Estimated by a model fitted to DFT

When Im-3m Na(110) on Fm-3m ZrO2(110) is calculated with ML-estimated r2SCAN+rVV10 (remark: this method failed a lab check: work of separation), the work of separation (WoS) is 0.72 J/m^2.